# ML estimates for real and hypothetical materials (not simulated directly)

Crystal  Symmetry  Theory  Fraction of incident sunlight absorbed by an opaque specimen [%]
Sn2Mo3V3  R32  ML-r2SCAN meta-GGA  38.3